Estimates, from a fitted model

# ML-estimated refractive index n; ML-estimated average atomic volume [Å^3]; ML-estimated Debye temperature [kelvins]; ML-estimated shear modulus [GPa]
Cs3CoS6N6: 1.9 25.1 168 7.1
N<sub>2</sub>H<sub>8</sub>EuBr<sub>4</sub>: 1.7 15.93 191 7.9
AlBaH<sub>2</sub>O<sub>2</sub>F<sub>3</sub>: 1.5 11.26 379 30.9
Ti<sub>2</sub>ZrS<sub>6</sub> (#162): 3.9 20.3 307 26.8
Zn0.8874Cd0.0986Te0.755Sb0.259: 3.0 28.4 225 23.2
VGaH9C3Cl3O: 1.6 12.93 240 6.3
Fe<sub>3</sub>PO<sub>6</sub>: 2.0 11.20 479 47.9
Ca<sub>0.266</sub>Ba<sub>0.114</sub>Sr<sub>0.31</sub>Mg<sub>0.31</sub>F<sub>2</sub>: 1.4 14.02 395 33.4